Properties predicted by machine learning for possibly hypothetical materials.

Formula; Symmetry; Functional; Remark; Predicted energy gap [eV]
Be15CoPd16O48; P1, #1; ML-r²SCAN+U; -; 1.05
Cs2KBiBr6; P21/c, #14; ML-r²SCAN+rVV10; -; 3.90
ReSi3P3; Pm; ML-r²SCAN; -; 0.43
Ta3BAu2; I-4c2; ML-r²SCAN; -; 0.00
Sr5Al6In2Ag6Au; Pbam, #55; ML-r²SCAN; -; 0.00
ScGaO3; P4mm, #99; ML-r²SCAN; -; 2.46
KAcTeSe; R3m, #160; ML-r²SCAN+rVV10; -; 2.35
CaNd3Co2P8Ru6; P4, #75; ML-r²SCAN; 4f levels left out; 0.00
Ca7AlSc8O32; P1, #1; ML-r²SCANh; -; 1.82
Zr2Cr2Fe4IrRh; P-42m, #111; ML-r²SCAN; -; 0.00
Rb3Zr2P5S18; Cc, #9; ML-r²SCAN+rVV10; -; 2.24
LaBe2; Fd-3m, #227; ML-r²SCAN; -; 0.00